Approximate values from a learned model for real and hypothetical materials (not simulated directly)

According to ML-r2SCAN, InSc2Y6As3O21 (Pc, #7) has a low-frequency dielectric constant of 18.
According to ML-r²SCAN and HSE06, Gd2Ge2O7 (Fd-3m) has a low-frequency dielectric constant of 18.
According to ML-r²SCAN+U and PBEsol+U, the titanium lead oxide TiPbO4 (P3121, #152) has a low-frequency dielectric constant of 11.
According to ML-r²SCAN+U and HSE06, the nickel titanium tantalum oxide NiTiTaO6 (P42nm, #102) has a low-frequency dielectric constant of 37.